Crystal & Functional & Remark & Young's modulus E [GPa] \\
\hline
amorphous Zr51B35Ta14 & ML-r2SCAN meta-GGA & a learned potential made the glass; the modulus is about 15% above a fully relaxed glass's & 137 \\
Ba$_{0.35}$Sn$_{0.27}$Al$_{0.19}$Hf$_{0.19}$O$_{1.56}$ glass & ML-r²SCAN+rVV10 & a learned potential made the glass & 79 \\
non-crystalline Co$_{0.86}$Cr$_{0.06}$Zr$_{0.05}$Si$_{0.03}$ & ML-r2SCAN meta-GGA & a learned potential made the glass; the modulus is about 15% above a fully relaxed glass's & 153 \\
non-crystalline Fe$_{0.59}$Co$_{0.19}$Mo$_{0.11}$W$_{0.11}$ & ML-r2SCAN meta-GGA & a learned potential made the glass; the modulus is about 15% above a fully relaxed glass's & 162 \\
boron silicon aluminum oxynitride glass (Si/(B+Si+Al) = 0.33, Al/(B+Si+Al) = 0.32, N/(N+O) = 0.17) & ML-r²SCAN+rVV10 & a learned potential made the glass & 87 \\
Nb$_{0.58}$P$_{0.28}$Hf$_{0.14}$O$_{2.43}$ glass & ML-r²SCAN+rVV10 & a learned potential made the glass & 65 \\
non-crystalline Co$_{0.59}$B$_{0.21}$Ni$_{0.2}$ & ML-r2SCAN meta-GGA & a learned potential made the glass; the modulus is about 15% above a fully relaxed glass's & 168 \\
Zr$_{0.64}$Hf$_{0.29}$Si$_{0.07}$O$_2$ glass & ML-r²SCAN+rVV10 & a learned potential made the glass & 137 \\